# Predictions of a model fitted to DFT for possibly hypothetical materials

[ML-PBEsol+U] CuRuO3 [P-1] (remark: without LO-TO splitting): highest zone-center phonon frequency = 670 cm⁻¹
[ML-DFT (r2SCAN)] K2Pt(NO3)4 [P21/c, #14] (remark: without LO-TO splitting): highest zone-center phonon frequency = 1528 cm⁻¹
[ML-r²SCANh] RbTiTaO5 [Pnma] (remark: without LO-TO splitting): highest zone-center phonon frequency = 987 cm⁻¹
[ML-r²SCAN+U] Gd4PdO7 [P-1, #2] (remark: without LO-TO splitting): highest zone-center phonon frequency = 634 cm⁻¹
[ML-PBEsol+U] YbTaAg3F14 [P42/ncm, #138] (remark: without LO-TO splitting): highest zone-center phonon frequency = 629 cm⁻¹
[ML-r²SCAN+D4] Hf2TeO6 [P21/c, #14] (remark: without LO-TO splitting): highest zone-center phonon frequency = 789 cm⁻¹
[ML-B3LYP] Ta2WSi2N6 [Cmcm] (remark: without LO-TO splitting): highest zone-center phonon frequency = 911 cm⁻¹
[ML-r²SCAN+rVV10] Fe6B3As5P10 [Cc, #9] (remark: without LO-TO splitting): highest zone-center phonon frequency = 664 cm⁻¹
[ML-r²SCAN+rVV10] Cs10Al3Sn2Sb3P6 [P21/c] (remark: without LO-TO splitting): highest zone-center phonon frequency = 454 cm⁻¹
[ML-r²SCAN+rVV10] GaGeSe [P3m1, #156] (remark: without LO-TO splitting): highest zone-center phonon frequency = 307 cm⁻¹
[ML-DFT (r2SCAN)] ZnSi2O5 [C2221, #20] (remark: without LO-TO splitting): highest zone-center phonon frequency = 1171 cm⁻¹
[ML-hybrid DFT (HSE06)] SiO(MoO4) [Pnma] (remark: without LO-TO splitting): highest zone-center phonon frequency = 1167 cm⁻¹
[ML-DFT (r2SCAN)] SrCaGa4O8 [Imm2, #44] (remark: without LO-TO splitting): highest zone-center phonon frequency = 798 cm⁻¹
[ML-r²SCAN+rVV10] Ca2HfSnTe3O2 [C2/c] (remark: without LO-TO splitting): highest zone-center phonon frequency = 611 cm⁻¹
[ML-r²SCAN+U] CuFe2(AsO4)2 [P-1, #2] (remark: without LO-TO splitting): highest zone-center phonon frequency = 859 cm⁻¹
[ML-hybrid DFT (HSE06)] H20Pb2C18O3 [P-421m, #113] (remark: without LO-TO splitting): highest zone-center phonon frequency = 3400 cm⁻¹